Crystal & Method & Remark & Result \\
\hline
ZnxMg1−xTe (x = 0.3125)/HgxCd1−xTe (x = 0.125) heterojunction grown on CdTe(001) & ML-HSE06 with spin–orbit coupling & this method failed a lab check & CBO (Hg0.125Cd0.875Te relative to Zn0.3125Mg0.6875Te) -0.9 eV \\
AlAs1−xPx (x = 0.125)/In0.1875Al0.75Ga0.0625As heterojunction grown on GaAs(110) & ML-HSE06 with spin–orbit coupling & this method failed a lab check & CBO (In0.1875Al0.75Ga0.0625As relative to AlAs0.875P0.125) 0.1 eV \\
Si1−xGex (x = 0.96875)/ZnxMg1−xSe (x = 0.8125) heterojunction grown on GaAs(110) & ML-HSE06 with spin–orbit coupling & this method failed a lab check & CBO (Zn0.8125Mg0.1875Se relative to Si0.03125Ge0.96875) 0.1 eV \\
Al0.3125Ga0.6875Sb/In0.0625Ga0.9375As0.0625Sb0.9375 on InP(001) & ML-HSE06 with spin–orbit coupling & this method failed a lab check & CBO (In0.0625Ga0.9375As0.0625Sb0.9375 relative to Al0.3125Ga0.6875Sb) -0.1 eV \\
InxGa1−xAs (x = 0.9375)/InxAl1−xSb (x = 0.0625) heterojunction grown on InP0.5625Sb0.4375(110) & ML-HSE06 with spin–orbit coupling & this method failed a lab check & CBO (In0.0625Al0.9375Sb relative to In0.9375Ga0.0625As) 1.5 eV \\
InxGa1−xAs (x = 0.25)/In0.125Ga0.875As0.8125P0.1875 heterojunction grown on ZnTe(001) & ML-HSE06 with spin–orbit coupling & this method failed a lab check & CBO (In0.125Ga0.875As0.8125P0.1875 relative to In0.25Ga0.75As) 0.2 eV \\
Hg0.5625Zn0.4375S/Si0.5Ge0.5 on GaAs(001) & ML-HSE06 with spin–orbit coupling & this method failed a lab check & CBO (Si0.5Ge0.5 relative to Hg0.5625Zn0.4375S) 0.6 eV \\
In0.375Ga0.625As0.8125Sb0.1875/InxAl1−xAs (x = 0.625) heterojunction grown on InP(001) & ML-HSE06 with spin–orbit coupling & this method failed a lab check & CBO (In0.625Al0.375As relative to In0.375Ga0.625As0.8125Sb0.1875) 0.3 eV \\